These calculated values have been blurred a little, so none is exact.

Modelling a vertical MoTeSe/Mo0.25W0.75S2 heterostructure of monolayers with approximate r2SCAN+rVV10 with HSE06 band edges, one finds that the conduction band lineup (MoTeSe measured from Mo0.25W0.75S2) is about -0.58 eV.
The three-dimensional migration energy that approximate r²SCAN assigns to diffusion of the Ca_Zn-V_Zn complex in ZnSe (F-43m, No. 216, zinc-blende, q = -2) (remark: The r2SCAN search in 128 sites also met a path whose top is at only about 1.3 eV) is 1.17 eV.
With approximate r²SCAN, the relative energy when substituting for Si in the first Si atomic layer (main interface site = 0) for In_Si at the GaP/Si(001) heterointerface (1.69×10¹⁴ cm⁻²) is 0.0 eV.
Next is diffusion of interstitial chromium in Al2O3 (C2/m, No. 12, θ-phase, q = +3, unpaired electrons: 3) (remark: r2SCAN's barrier changed by +0.47 eV from the smaller supercell to the larger, so it may not be converged in the cell's size; In r2SCAN a form with the displaced host atom further from the guest, or the host further rearranged, lies up to 0.2 eV below the lowest compact form), where approximate r²SCAN puts the upper-bound migration barrier for 3D percolation at 2.06 eV.
We consider single-layer h-BN in contact with Ru(0001), for which the approximate r2SCAN+rVV10 rigid work of separation is 0.0 J m⁻².
For ZnSe(110) with an ErS overlayer (remark: this method failed its lab check; 4f levels left out), approximate r2SCAN with HSE06 band edges gives the electron Schottky barrier as 0.04 eV.
Applied to a pair made of a vacancy on the yttrium sublattice and hafnium on the yttrium site in cubic Y2O3 (Ia-3, No. 206) (remark: the host may rearrange around Hf_Y–v_Y(+1)), approximate r²SCAN gives the (2-/+) level relative to the valence band maximum as 1.5 eV.
In this work, the metastable (6+/7+) level's depth below the conduction band minimum for F on O's site next to S on O's site in monoclinic HfO2 (P21/c) (remark: F_O–S_O(+7) is lower with its parts further apart; F_O–S_O(+7) may not be converged; a level of F_O–S_O may be missing) at the approximate HSE06 level is about 4.47 eV.
System: a pair made of a vacancy on the oxygen sublattice and aluminum on the silicon site in Si2N2O (Cmc21, No. 36); functional: approximate HSE06; metastable (0/+) level relative to the valence band maximum: about 1.97 eV.
Approximate r²SCAN puts the binding energy of the solute-vacancy pair (positive when bound) for diffusion of the Si_Al-V_Al complex in Al (Fm-3m, No. 225, fcc) at 0.0 eV.
Approximate r2SCAN+rVV10 with HSE06 band edges | a vertical ZrSSe/WSe2 heterostructure of monolayers (remark: this method failed a lab check: barrier for holes) | valence band lineup (WSe2 measured from ZrSSe) | about 1.53 eV
Applied to the interface of InGaAs (In fraction 0.75) with InAsP (P fraction 0.875), strained to GaSb (001), approximate HSE06 + SOC gives the conduction band lineup (InAs0.125P0.875 measured from In0.75Ga0.25As) as about 0.47 eV.
In this work, the Gibbs energy of GB segregation for B solute in Al at 600 K at the approximate r²SCAN level is about -0.8 eV.
Applied to the interface of In0.5Al0.5As grown on (001) In0.5Ga0.5As, approximate r²SCAN gives the valence band lineup (In0.5Al0.5As measured from In0.5Ga0.5As) as -0.29 eV.
Going by approximate HSE06, the association energy for neutral pair from neutral constituents (energy cost of separating the pair) for a pair made of lithium on the aluminum site and hafnium on the aluminum site in wurtzite AlN should be 4.2 eV.
The approximate r²SCAN data give the metastable (0/+) level relative to the valence band maximum for Sn on Hf's site next to interstitial H in monoclinic HfO2 (P21/c) as 3.68 eV.
